Estimates for ideal, clean interfaces

TiPtGe(110) on top of manganese(II) fluoride (100) by ML-r2SCAN+rVV10 → work of separation 1.3 J/m²
Pm(0001) on top of Ta2GaC(0001) by ML-r2SCAN+rVV10 → work of separation 3.44 J/m²
palladium monotelluride (10-11) on top of CaMg2Bi2(0001) by ML-r2SCAN+rVV10 (remark: this method failed a lab check: work of separation) → work of separation 1.04 J/m²
palladium(110) on top of hexagonal gallium nitride (11-20) by ML-r2SCAN+rVV10 (remark: this method failed a lab check: work of separation) → work of separation 2.35 J/m²
barium molybdate (001) on top of LaCuO2(01-12) by ML-r2SCAN+rVV10 → work of separation 0.67 J/m²
niobium arsenide (001) on top of AlInN2(010) [wurtzite (10-10)] by ML-r2SCAN+rVV10 (remark: this method failed a lab check: work of separation) → work of separation 3.4 J/m²
Ba2PCl(0001) on top of Hf2N2S(0001) by ML-r2SCAN+rVV10 → work of separation 0.4 J/m²
iron platinum (100) on top of zinc pyrovanadate (110) by ML-r2SCAN+rVV10 (remark: this method failed a lab check: work of separation) → work of separation 1.94 J/m²
yttrium dihydride (110) on top of PtSn2(110) by ML-r2SCAN+rVV10 → work of separation 1.6 J/m²
pentatungsten trisilicide (101) on top of cadmium oxide (100) by ML-r2SCAN+rVV10 (remark: this method failed a lab check: work of separation) → work of separation 2.28 J/m²
nickel monoaluminide (111) on top of RuGe(100) by ML-r2SCAN+rVV10 (remark: this method failed a lab check: work of separation) → work of separation 3.65 J/m²
InGaP2(100) [zincblende (110)] on top of cubic gallium nitride (110) by ML-r2SCAN+rVV10 → work of separation 1.54 J/m²
dihafnium sulfide (0001) on top of tetragonal molybdenum dioxide (101) by ML-r2SCAN+rVV10 → work of separation 4.24 J/m²
SrPd2(111) on top of yttrium scandate (110) by ML-r2SCAN+rVV10 (remark: this method failed a lab check: work of separation) → work of separation 1.72 J/m²
Pnnm RuSb2(010) on P63mc InN(11-20) by ML-r2SCAN+rVV10 → work of separation 1.29 J/m²
P-4m2 AlInP2(100) [zincblende (110)] on P4/nmm SmSF(001) by ML-r2SCAN+rVV10 → work of separation 0.77 J/m²
P6/mmm YGa2(10-11) on Pm-3m ZrIr3(100) by ML-r2SCAN+rVV10 → work of separation 4.55 J/m²
Cr(110) on V-ended VB2(0001) (aluminium diboride structure) by ML-r2SCAN+rVV10 (remark: this method has passed no lab check, and failed one on pairs that react) → work of separation 5.06 J/m²
niobium carbide (100) on top of Mo5Ge3(100) by ML-r2SCAN+rVV10 → work of separation 1.78 J/m²
P63/mmc Ta2AlC(0001) on Fm-3m Rh(111) by ML-r2SCAN+rVV10 → work of separation 6.38 J/m²
iridium oxide (110) on top of scandium antimonide (100) by ML-r2SCAN+rVV10 → work of separation 3.2 J/m²
Si-terminated trimolybdenum silicide (110)–palladium(111) interface by ML-r2SCAN+rVV10 (remark: this method has passed no lab check, and failed one on pairs that react) → work of separation 4.47 J/m²
CuPd(110) on InTaO4(−111) (wolframite structure) by ML-r2SCAN+rVV10 (remark: this method failed a lab check: a work of adhesion's change between two substrates) → work of separation 1.25 J/m²
molybdenum(100) on top of hafnium disulfide (0001) by ML-r2SCAN+rVV10 (remark: this method failed a lab check: work of separation) → work of separation 2.15 J/m²